Estimated by a model fitted to DFT

TiGe2(010)/GaF3(0001) stack | estimated r²SCAN+rVV10 (remark: this method failed a lab check: work of separation) | W_sep: 1.7 J/m^2
Ba4Sb2O(001)/LaOCl(001) stack | estimated r²SCAN+rVV10 | W_sep: 0.3 J/m^2
Ti(10-10)/hexagonal Co(10-11) stack | estimated r²SCAN+rVV10 | W_sep: 5.3 J/m^2
TiRe(111)/TbMg(110) stack | estimated r²SCAN+rVV10 | W_sep: 3.1 J/m^2
Pm-3m TlBr(110) on Fm-3m KCl(100) | estimated r²SCAN+rVV10 | W_sep: 0.3 J/m^2
hexagonal CdS(11-20)/Cs2PtCl6(110) stack | estimated r²SCAN+rVV10 | W_sep: 0.2 J/m^2
NbRh3(100)/NiGe(011) stack | estimated r²SCAN+rVV10 | W_sep: 3.8 J/m^2
VP(10-10)/NdMg2(100) stack | estimated r²SCAN+rVV10 | W_sep: 2.5 J/m^2
WC(10-10)/ZnGeAs2(100) stack | estimated r²SCAN+rVV10 (remark: this method failed a lab check: work of separation) | W_sep: 1.6 J/m^2
Cmcm NbB(010) on Fm-3m YSe(100) | estimated r²SCAN+rVV10 | W_sep: 2 J/m^2
Zn2SiO4(11-20)/Cu2MgSiSe4(010) stack | estimated r²SCAN+rVV10 | W_sep: 0.5 J/m^2
I4/mmm Pa(101) on I4/mmm Gd2BiO2(001) | estimated r²SCAN+rVV10 | W_sep: 3.2 J/m^2
Co2Si(001)/HfSi2(001) stack | estimated r²SCAN+rVV10 | W_sep: 3.7 J/m^2
Ag(111) on RuB2(210) | estimated r²SCAN+rVV10 (remark: this method has passed no lab check, and failed one on pairs that react) | W_sep: 2.4 J/m^2
Ca4Bi2O(001)/GaAsO4(01-12) stack | estimated r²SCAN+rVV10 | W_sep: 1.2 J/m^2
Ti3Ge(101)/BaMoO3(111) stack | estimated r²SCAN+rVV10 | W_sep: 3.3 J/m^2
Pt(111)/Nb5Se4(100) stack | estimated r²SCAN+rVV10 | W_sep: 1.8 J/m^2
I4/mcm Mo2B(211) on Pnma MoGe2(001) | estimated r²SCAN+rVV10 | W_sep: 4 J/m^2
Pm-3m LaB6(111) on P63/mmc Mo2GaC(0001) | estimated r²SCAN+rVV10 | W_sep: 4 J/m^2
LaYO3(110)/K3Sb(10-10) stack | estimated r²SCAN+rVV10 | W_sep: 0.8 J/m^2
ZrGe(001)/In(110) stack | estimated r²SCAN+rVV10 | W_sep: 1.5 J/m^2
NiSi(001)/Cr3C(010) stack | estimated r²SCAN+rVV10 | W_sep: 4.7 J/m^2
As2S3(010)/LaYO3(100) stack | estimated r²SCAN+rVV10 | W_sep: 0.6 J/m^2
cubic ZrO2(111)/CaSe(100) stack | estimated r²SCAN+rVV10 | W_sep: 0.6 J/m^2
YZn(100)/LaRh2(100) stack | estimated r²SCAN+rVV10 | W_sep: 3.5 J/m^2
Mo3Ge(100)/TmAu(100) stack | estimated r²SCAN+rVV10 | W_sep: 3.8 J/m^2
P21/m MoTe2(001) on R-3m RbSmO2(10-11) | estimated r²SCAN+rVV10 (remark: this method failed a lab check: work of separation) | W_sep: 0.4 J/m^2
CoSn(0001)/ThSiO4(110) stack | estimated r²SCAN+rVV10 (remark: this method failed a lab check: work of separation) | W_sep: 1 J/m^2
TaN(10-10) [P-6m2]/Ag3Sn(001) stack | estimated r²SCAN+rVV10 | W_sep: 1.1 J/m^2
ScGe(111)/CuAlS2(110) stack | estimated r²SCAN+rVV10 (remark: this method failed a lab check: work of separation) | W_sep: 1.2 J/m^2
PdCoO2(0001)/HfSi(001) stack | estimated r²SCAN+rVV10 | W_sep: 4.8 J/m^2
Y4C5(100)/CuSbS2(001) stack | estimated r²SCAN+rVV10 (remark: this method failed a lab check: work of separation) | W_sep: 1.5 J/m^2